Rough figures, taken from calculations and perturbed at random

The Al–B complex (Al_Si–B_Si) in Si2N2O (Cmc21, #36) was studied in approximate HSE, where its transition level below conduction band (-1/-2) equals 4.72 eV.